# Surrogate-model predictions for known or invented materials (not simulated directly)

## Ra2SiSe2S2 (P21/m), (10-1) surface
ML-r2SCAN+rVV10 results
ionization potential: 4.39 eV

## strontium lutetium oxide (SrLu2O4) (Pnma), (001) slab
ML-r2SCAN results
ionization potential: 5.17 eV

## barium scandium selenide (BaSc2Se4) (R-3m), (0001) slab
ML-r2SCAN+rVV10 results
ionization potential: 5.94 eV

## Sn6NbOF15(11-1) (Cc)
ML-r2SCAN results
ionization potential: 6.74 eV

## C16H10I2O2(100) (C2/c)
ML-r2SCAN results
ionization potential: 5.28 eV

## Ca4SnSe2S3 (P4/nmm), (201) surface
ML-r2SCAN+rVV10 results
ionization potential: 3.93 eV

## RbInGeTe4(010) (I222)
ML-r2SCAN results
ionization potential: 5.01 eV

## barium bismuth oxide (BaBiO3) (P21/c), (11-2) slab
ML-r2SCAN results
ionization potential: 4.91 eV

## PbSbVO5(11-1) (C2/m)
ML-r2SCAN results
ionization potential: 5.17 eV

## Hf3TiZnCd3O12(2-1-13) (R-3)
ML-r2SCAN results
ionization potential: 6.43 eV

## cesium rhodium selenide (Cs3Rh2Se4) (C2/c), (100) slab
ML-r2SCAN results
ionization potential: 2.67 eV

## CdGaSbS (R3m), (11-20) surface
ML-r2SCAN results
ionization potential: 5.16 eV

## Cs3AsSe4 (Pnma), (112) surface
ML-r2SCAN results
ionization potential: 4.15 eV

## LiSi3As3(0001) (P63/m)
ML-r2SCAN+rVV10 results
ionization potential: 4.72 eV

## Mg2MnCl6 (P-3m1), (10-11) surface
ML-r2SCAN+U+rVV10 results
ionization potential: 7.40 eV

## MgZnP2Ge6(0001) (P-31c)
ML-r2SCAN+rVV10 results
ionization potential: 4.38 eV

## K2Ga2Sb2O7 (P-3m1), (0001) surface
ML-r2SCAN results
ionization potential: 4.91 eV

## calcium magnesium fluoride (Ca6Mg7F26) (Immm), (123) slab
ML-r2SCAN results
ionization potential: 8.48 eV

## lithium calcium yttrium sulfide (LiCaYS3) (C2/m), (130) slab
ML-r2SCAN+rVV10 results
ionization potential: 5.26 eV

## calcium rhodium selenide (Ca3Rh2Se9) (R-3c), (01-12) slab
ML-r2SCAN results
ionization potential: 5.01 eV

## BiSiS3(100) (P21/c)
ML-r2SCAN+rVV10 results
ionization potential: 5.93 eV

## dysprosium tantalum sulfide (DyTa3S6) (P6322), (10-11) slab
ML-r2SCAN results
remark: 4f levels left out
ionization potential: 4.23 eV

## Sc2SbO5F(100) (Pnma)
ML-r2SCAN results
ionization potential: 7.39 eV

## CsAl(CO3)2 (R-3), (0001) surface
ML-r2SCAN results
ionization potential: 4.07 eV

## Al16Cu12Sb3PS24(010) (Cc)
ML-r2SCAN+rVV10 results
ionization potential: 5.14 eV

## AlSb3P4S7(12-1) (P2)
ML-r2SCAN results
ionization potential: 5.63 eV

## CaTa2Sb2O9(0001) (R32)
ML-r2SCAN results
ionization potential: 5.89 eV

## GaSiTe(0001) (R-3m)
ML-r2SCAN+rVV10 results
ionization potential: 5.11 eV

## copper vanadium oxide (Cu3VO6) (Cmmm), (021) slab
ML-r2SCAN+U+rVV10 results
ionization potential: 6.91 eV

## lithium copper aluminum sulfide (Li3Cu2Al5S10) (P1), (1-10) slab
ML-r2SCAN results
ionization potential: 5.17 eV

## Ca2P2O7(101) (P41212)
ML-r2SCAN results
ionization potential: 6.51 eV

## C24H40N2O12(001) (P21)
ML-r2SCAN+rVV10 results
ionization potential: 5.44 eV